Values estimated by a neural network for possibly hypothetical materials:

- a-(Nb$_{2}$O$_{5}$)$_{0.6}$(P$_{2}$O$_{5}$)$_{0.4}$: ML-r2SCAN with HSE06's shift (remark: a learned potential made the glass; this method failed a lab check) estimated optical band gap E$_{g}$ from the Tauc plot 4.21 eV
- a-Si$_{0.95}$Y$_{0.05}$O$_{1.136}$N$_{0.559}$: ML-r2SCAN with HSE06's shift (remark: a learned potential made the glass; this method failed a lab check) estimated optical band gap E$_{g}$ from the Tauc plot 5.20 eV
- a-Y$_{19}$As$_{67}$Sb$_{14}$: ML-r2SCAN with HSE06's shift (remark: a learned potential made the glass; this method failed a lab check) estimated optical band gap E$_{g}$ from the Tauc plot 1.23 eV
- a-(SiO$_{2}$)$_{0.974}$(Sc$_{2}$O$_{3}$)$_{0.026}$: ML-r2SCAN with HSE06's shift (remark: a learned potential made the glass; this method failed a lab check) estimated optical band gap E$_{g}$ from the Tauc plot 6.99 eV
- a-Ge$_{24}$As$_{41}$Sb$_{24}$Se$_{11}$: ML-r2SCAN with HSE06's shift (remark: a learned potential made the glass; this method failed a lab check) estimated optical band gap E$_{g}$ from the Tauc plot 0.41 eV
- amorphous Al39Ba32Cr29 oxide: ML-r2SCAN with HSE06's shift (remark: a learned potential made the glass; this method failed a lab check) estimated optical band gap E$_{g}$ from the Tauc plot 4.05 eV
- amorphous Te50Ba43W7 oxide: ML-r2SCAN with HSE06's shift (remark: a learned potential made the glass; this method failed a lab check) estimated optical band gap E$_{g}$ from the Tauc plot 3.87 eV
- amorphous Hf56Si25Ba19 oxide: ML-r2SCAN with HSE06's shift (remark: a learned potential made the glass; this method failed a lab check) estimated optical band gap E$_{g}$ from the Tauc plot 5.76 eV
- amorphous As22Sb21Te49Se8: ML-r2SCAN with HSE06's shift (remark: a learned potential made the glass; this method failed a lab check) estimated optical band gap E$_{g}$ from the Tauc plot 0.70 eV
- amorphous 68.8SiO$_{2}$·27.1HfO$_{2}$·4.2P$_{2}$O$_{5}$: ML-r2SCAN with HSE06's shift (remark: a learned potential made the glass; this method failed a lab check) estimated optical band gap E$_{g}$ from the Tauc plot 6.40 eV
- a-Si$_{0.45}$Al$_{0.39}$B$_{0.16}$O$_{1.364}$N$_{0.241}$: ML-r2SCAN with HSE06's shift (remark: a learned potential made the glass; this method failed a lab check) estimated optical band gap E$_{g}$ from the Tauc plot 5.92 eV
- a-Ge$_{14}$Te$_{28}$Se$_{48}$S$_{10}$: ML-r2SCAN with HSE06's shift (remark: a learned potential made the glass; this method failed a lab check) estimated optical band gap E$_{g}$ from the Tauc plot 1.11 eV
- a-(TiO$_{2}$)$_{0.93}$(Al$_{2}$O$_{3}$)$_{0.07}$: ML-r2SCAN with HSE06's shift (remark: a learned potential made the glass; this method failed a lab check) estimated optical band gap E$_{g}$ from the Tauc plot 4.03 eV
- amorphous Si11Ge13Te47As29: ML-r2SCAN with HSE06's shift (remark: a learned potential made the glass; this method failed a lab check) estimated optical band gap E$_{g}$ from the Tauc plot 0.76 eV
- amorphous Si19.4Al13.5Ca9.3O36.4N21.4: ML-r2SCAN with HSE06's shift (remark: a learned potential made the glass; this method failed a lab check) estimated optical band gap E$_{g}$ from the Tauc plot 5.13 eV
- amorphous 81HfO$_{2}$·15.5Al$_{2}$O$_{3}$·3.6La$_{2}$O$_{3}$: ML-r2SCAN with HSE06's shift (remark: a learned potential made the glass; this method failed a lab check) estimated optical band gap E$_{g}$ from the Tauc plot 5.63 eV
- a-Bi$_{0.49}$B$_{0.26}$Mg$_{0.2}$Si$_{0.05}$O$_{1.3}$N$_{0.083}$: ML-r2SCAN with HSE06's shift (remark: a learned potential made the glass; this method failed a lab check) estimated optical band gap E$_{g}$ from the Tauc plot 3.45 eV
- a-Ge$_{25}$Te$_{26}$Se$_{49}$: ML-r2SCAN with HSE06's shift (remark: a learned potential made the glass; this method failed a lab check) estimated optical band gap E$_{g}$ from the Tauc plot 1.14 eV
- amorphous Fe67Si33 oxide: ML-r2SCAN with HSE06's shift (remark: a learned potential made the glass; this method failed a lab check) estimated optical band gap E$_{g}$ from the Tauc plot 4.20 eV
- a-Sb$_{23}$Se$_{60}$S$_{17}$: ML-r2SCAN with HSE06's shift (remark: a learned potential made the glass; this method failed a lab check) estimated optical band gap E$_{g}$ from the Tauc plot 1.29 eV
- a-Ge$_{11}$Sb$_{64}$Te$_{6}$Se$_{19}$: ML-r2SCAN with HSE06's shift (remark: a learned potential made the glass; this method failed a lab check) estimated optical band gap E$_{g}$ from the Tauc plot 0.27 eV
- a-Ga$_{76}$Sb$_{15}$Se$_{9}$: ML-r2SCAN with HSE06's shift (remark: a learned potential made the glass; this method failed a lab check) estimated optical band gap E$_{g}$ from the Tauc plot 0.59 eV
- a-B$_{0.54}$Hf$_{0.25}$Y$_{0.21}$O$_{0.514}$N$_{0.74}$: ML-r2SCAN with HSE06's shift (remark: a learned potential made the glass; this method failed a lab check) estimated optical band gap E$_{g}$ from the Tauc plot 3.73 eV
- amorphous Ta81Ti14Sc5 oxide: ML-r2SCAN with HSE06's shift (remark: a learned potential made the glass; this method failed a lab check) estimated optical band gap E$_{g}$ from the Tauc plot 4.49 eV